Estimates for ideal, clean interfaces

With ML-r²SCAN+rVV10, we obtain for P-3m1 MgBe2N2(10-11) on Pm-3m CsCl(100) an interfacial work of separation of 0.37 J/m^2.
Calculations on L12 VIr₃(100)/ZrSi2-type HfGe₂(010) with ML-r²SCAN+rVV10 yield an interfacial work of separation of 5.32 J/m^2.
With ML-r²SCAN+rVV10, we obtain for L-Mg₂NF(001)/PbFCl-type NdOCl(001) an interfacial work of separation of 0.55 J/m^2.
Calculations on cubic TaC(100)/cubic SiGe(110) with ML-r²SCAN+rVV10 (remark: this method failed a lab check: work of separation) yield an interfacial work of separation of 1.53 J/m^2.
Calculations on pyrite-type PdAs₂(110)/tetragonal NbP(001) with ML-r²SCAN+rVV10 yield an interfacial work of separation of 3.16 J/m^2.
With ML-r²SCAN+rVV10, we obtain for NaTl-type LiGa(100)/orthorhombic BiTi₈O₇(010) an interfacial work of separation of 1.29 J/m^2.
With ML-r²SCAN+rVV10, we obtain for V(110)/orthorhombic perovskite-structured SrSnO₃(001) (remark: this method failed a lab check: a work of adhesion's change between two substrates) an interfacial work of separation of 4.5 J/m^2.
With ML-r²SCAN+rVV10, we obtain for Sn(100)/wurtzite-structured AlN(101̄0) (remark: this method failed its lab check) an interfacial work of separation of 1.23 J/m^2.
Calculations on Cu(111)/TiAl-terminated antiperovskite-structured Ti₃AlN(111) with ML-r²SCAN+rVV10 (remark: this method has passed no lab check, and failed one on pairs that react) yield an interfacial work of separation of 3.69 J/m^2.
Calculations on Mg(0001) on HfSiO4(101) (zircon structure) with ML-r²SCAN+rVV10 (remark: this method failed a lab check: a work of adhesion's change between two substrates) yield an interfacial work of separation of 1.31 J/m^2.
With ML-r²SCAN+rVV10, we obtain for P63/mmc Cd(0001) on I4/mmm Ba2SnO4(001) (remark: this method failed a lab check: work of separation) an interfacial work of separation of 0.6 J/m^2.
With ML-r²SCAN+rVV10, we obtain for rhombohedral MgTiO₃(101̄4)/orthorhombic RbO(001) an interfacial work of separation of 0.36 J/m^2.
Calculations on PbFCl-type NdOCl(001)/cubic TlBr(110) with ML-r²SCAN+rVV10 yield an interfacial work of separation of 0.28 J/m^2.
Calculations on Pm-3n Nb3Pt(111) on Fm-3m Al(111) with ML-r²SCAN+rVV10 yield an interfacial work of separation of 4.02 J/m^2.
With ML-r²SCAN+rVV10, we obtain for Ba(110)/wolframite-structured MgWO₄(010) (remark: this method failed a lab check: a work of adhesion's change between two substrates) an interfacial work of separation of 1.07 J/m^2.
Calculations on hexagonal CrSb(0001)/rhombohedral RbLaO₂(0001) with ML-r²SCAN+rVV10 (remark: this method failed a lab check: work of separation) yield an interfacial work of separation of 0.42 J/m^2.
With ML-r²SCAN+rVV10, we obtain for B2 TbMg(111)/fcc Pt(110) an interfacial work of separation of 4.88 J/m^2.
With ML-r²SCAN+rVV10, we obtain for tetragonal TaO₂(110)/orthorhombic BiF₃(100) (remark: this method failed a lab check: work of separation) an interfacial work of separation of 1.54 J/m^2.
Calculations on stannite Ag₂ZnSnS₄(001)/cubic ScF₃(100) with ML-r²SCAN+rVV10 yield an interfacial work of separation of 0.3 J/m^2.
With ML-r²SCAN+rVV10, we obtain for marcasite-type CuSe₂(010)/orthorhombic Pd₇Se₄(010) an interfacial work of separation of 1.29 J/m^2.
With ML-r²SCAN+rVV10, we obtain for fcc Ag(111)/marcasite-type NiSb₂(110) an interfacial work of separation of 1.79 J/m^2.
With ML-r²SCAN+rVV10, we obtain for Al(001)/MnP-structured NiGe(011) (remark: this method has passed no lab check, and failed one on pairs that react) an interfacial work of separation of 2.04 J/m^2.
Calculations on cubic LaZn(110)/bcc Li(100) with ML-r²SCAN+rVV10 yield an interfacial work of separation of 1.1 J/m^2.
Calculations on orthorhombic Zr₃AlN(001)/CaFe2O4-type SrY₂O₄(100) with ML-r²SCAN+rVV10 (remark: this method failed a lab check: work of separation) yield an interfacial work of separation of 1.63 J/m^2.
Calculations on tetragonal MnIr(110)/B2 TiTc(110) with ML-r²SCAN+rVV10 yield an interfacial work of separation of 4.91 J/m^2.
With ML-r²SCAN+rVV10, we obtain for P4/nmm PbClF(001) on Pnnm OsP2(101) an interfacial work of separation of 0.78 J/m^2.
Calculations on V(110)/wolframite-structured ZnWO₄(010) with ML-r²SCAN+rVV10 (remark: this method failed a lab check: a work of adhesion's change between two substrates) yield an interfacial work of separation of 2.7 J/m^2.
Calculations on cubic InSb(111)A/hexagonal PrBr₃(101̄0) with ML-r²SCAN+rVV10 yield an interfacial work of separation of 0.29 J/m^2.
Calculations on rhombohedral BaSnF₆(112̄0)/cubic Na₂Se(111) with ML-r²SCAN+rVV10 yield an interfacial work of separation of 0.41 J/m^2.
Calculations on wurtzite CuI(112̄0)/cubic ErAuSn(110) with ML-r²SCAN+rVV10 yield an interfacial work of separation of 1.07 J/m^2.
With ML-r²SCAN+rVV10, we obtain for cubic CoGa(110)/cubic BAs(110) (remark: this method failed a lab check: work of separation) an interfacial work of separation of 1.84 J/m^2.
Calculations on I4/mmm Pa(110) on P63mc GaN(11-20) with ML-r²SCAN+rVV10 (remark: this method failed a lab check: work of separation) yield an interfacial work of separation of 3.59 J/m^2.